These calculated values have been blurred a little, so none is exact.

For Zn on In's site next to a vacancy of P in zinc-blende InP (F-43m), the approximate r²SCAN metastable transition level above valence band (+1/0) is about 0.52 eV.
Based on approximate HSE, the metastable transition level above valence band (+2/+1) for a pair made of a Zn-site vacancy and a Si atom occupying a Ga lattice site in InGaZnO4 (IGZO) (P2/m, ordered alloy) (remark: the host may rearrange around Si_Ga–v_Zn(+2); a lower state of Si_Ga–v_Zn(+2) may be missing) is estimated at about 1.3 eV.
This section concerns a pair made of a N atom occupying an O lattice site and an Al atom occupying a Hf lattice site in ferroelectric orthorhombic hafnium oxide, whose metastable transition level above valence band (+3/+2) in approximate PBE0 is about 1.99 eV.
Property: metastable transition level above valence band (0/-1); system: a pair made of a Ga-site vacancy and an Al atom occupying a Ga lattice site in InGaZnO4 (IGZO) (P2/m, ordered alloy) (remark: the host may rearrange around Al_Ga–v_Ga(0); Al_Ga–v_Ga can rearrange into a lower defect); approximate r²SCAN value: about 0.5 eV.
The approximate r²SCAN metastable transition level above valence band (-1/-2) for Ga on Al's site next to Y on Al's site in alpha-Al2O3 (R-3c) is about 5.56 eV.
For a system consisting of an O-site vacancy in α-beryllium oxide, the approximate r²SCAN metastable transition level above valence band (-1/-2) is 7.1 eV.
Method: approximate r²SCAN; property: metastable transition level above valence band (-3/-4); structure: a pair made of a C atom occupying an O lattice site and a C atom occupying an O lattice site in ordered Hf0.5Zr0.5O2 (Pc, ordered alloy) (remark: a level of C_O–C_O may be missing); value: 3.15 eV.
The metastable transition level above valence band (-1/-2) for a Sr-site vacancy in tetragonal strontium titanate (remark: sensitive to the host's soft mode; the perfect host can distort, which the reference lacks), according to approximate HSE, is 0.12 eV.
Density functional theory with approximate r²SCAN puts the metastable transition level above valence band (0/-1) for Zr on Si's site next to interstitial Na in alpha-quartz SiO2 (P3221) (remark: the host may rearrange around Zr_Si–Na_i(-1)) at about 4.62 eV.
Approximate HSE | a pair made of O at an interstitial site and a Ti atom occupying a Si lattice site in 4H-silicon carbide (P6_3mc) | metastable transition level above valence band (0/-1) | 2.9 eV
This section concerns a pair made of a Ge atom occupying an Y lattice site and a Ge atom occupying an Y lattice site in C-type yttrium oxide, whose metastable transition level above valence band (-1/-2) in approximate r²SCAN is 3.2 eV.
Note that the approximate r²SCAN metastable transition level above valence band (+1/0) for a pair made of an O interstitial and a F atom occupying an O lattice site in ordered Hf0.5Zr0.5O2 (Pc, ordered alloy) (remark: the host may rearrange around F_O–O_i(+1); the host may rearrange around F_O–O_i(0)) is about 1.4 eV.
Approximate r²SCAN predicts the metastable transition level above valence band (-3/-4) for a Hf-site vacancy in ordered Hf0.5Zr0.5O2 (Pc, ordered alloy) (remark: v_Hf can rearrange into a lower defect) to be about 1.12 eV.
Next is a pair made of a S atom occupying an O lattice site and a Mg atom occupying a Ga lattice site in beta-gallium oxide (C2/m), where approximate HSE puts the metastable transition level above valence band (+3/+2) at about 2.94 eV.
